Estimated by a model fitted to DFT

Formula	Theory	Remark	Ideal work of separation (W_sep) [J m⁻²]
ThOSe (001) on CuInO₂ (11-20)	surrogate r²SCAN+rVV10	-	0.6
Au (110) on Hf₅Al₃N (10-11)	surrogate r²SCAN+rVV10	-	3.94
NdHg (100) on BaSiF₆ (11-20)	surrogate r²SCAN+rVV10	this method failed a lab check: work of separation	0.71
P63/mmc Ti2AlN(0001) on Pm-3m SrMg(100)	surrogate r²SCAN+rVV10	-	2.36
ZnSnAs₂ (110) on K₂SnCl₆ (110)	surrogate r²SCAN+rVV10	-	0.25
Ba₂ZnBi₂ (010) on BaTiF₆ (10-10)	surrogate r²SCAN+rVV10	-	0.42
Fdd2 Y3Ge5(001) on Cmce LaOS(201)	surrogate r²SCAN+rVV10	this method failed a lab check: work of separation	1.92
SrTl (100) on Ti₂O (01-11)	surrogate r²SCAN+rVV10	-	1.9